Be$_2$VFePd in Pma2, #28 / ML-r²SCAN / magnitude of the spin polarisation of the Fermi-level density of states 0.2 %